non-crystalline In0.42Ge0.18Se0.4; ML-r²SCAN (remark: a learned potential made the glass); static k value: 25.9
non-crystalline Al0.57Ta0.33Zr0.1O1.88; ML-r²SCAN (remark: a learned potential made the glass); static k value: 13.0
non-crystalline Ge0.33Zn0.3Ca0.22Sn0.15O1.48; ML-r²SCAN (remark: a learned potential made the glass); static k value: 11.7
non-crystalline B0.8Al0.2O1.5; ML-r²SCAN (remark: a learned potential made the glass); static k value: 4.04
non-crystalline Hf0.55Al0.35Si0.1O1.825; ML-r²SCAN (remark: a learned potential made the glass); static k value: 13.7
amorphous Si34Sr31Ti20Al15 oxide; ML-r²SCAN (remark: a learned potential made the glass); static k value: 10.1
non-crystalline Zn0.49In0.43Sn0.08O1.29; ML-r²SCAN (remark: a learned potential made the glass); static k value: 14.8
non-crystalline ZrLaOxNy (Zr:La = 82:18, O:N = 95:5); ML-r²SCAN (remark: a learned potential made the glass); static k value: 24.8
non-crystalline Zn0.49Ga0.33In0.11Al0.07O1.255; ML-r²SCAN (remark: a learned potential made the glass); static k value: 12.3
amorphous Zn77Mg14Sn9 oxide; ML-r²SCAN (remark: a learned potential made the glass); static k value: 12.4
non-crystalline Si0.72B0.15Zr0.13O1.925; ML-r²SCAN (remark: a learned potential made the glass); static k value: 4.79
non-crystalline Sn0.7Na0.3O1.55; ML-r²SCAN (remark: a learned potential made the glass); static k value: 12.7
non-crystalline Mg0.54Si0.3Hf0.16O1.46; ML-r²SCAN (remark: a learned potential made the glass); static k value: 9.8
non-crystalline HfLaOxNy (Hf:La = 70:30, O:N = 63:37); ML-r²SCAN (remark: a learned potential made the glass); static k value: 24.1
non-crystalline Nb0.54Si0.27Ti0.19O2.27; ML-r²SCAN (remark: a learned potential made the glass); static k value: 15.6
non-crystalline W0.13Sb0.28Se0.14S0.45; ML-r²SCAN (remark: a learned potential made the glass); static k value: 18.3
amorphous Zn62Hf26Mg12 oxide; ML-r²SCAN (remark: a learned potential made the glass); static k value: 14.8
amorphous As15Ge65Te20; ML-r²SCAN (remark: a learned potential made the glass); static k value: 25.7
non-crystalline SiZrOxNy (Si:Zr = 94:6, O:N = 85:15); ML-r²SCAN (remark: a learned potential made the glass); static k value: 4.88
amorphous Hf85Al15 oxynitride with 26% N; ML-r²SCAN (remark: a learned potential made the glass); static k value: 20.7
non-crystalline B0.57Y0.43O1.5; ML-r²SCAN (remark: a learned potential made the glass); static k value: 10.5
non-crystalline B0.48Ti0.47Mg0.05O1.71; ML-r²SCAN (remark: a learned potential made the glass); static k value: 12.7
non-crystalline Hf0.49Te0.3La0.21O1.895; ML-r²SCAN (remark: a learned potential made the glass); static k value: 18.5
non-crystalline Sn0.65Si0.22Ge0.13O2; ML-r²SCAN (remark: a learned potential made the glass); static k value: 11.1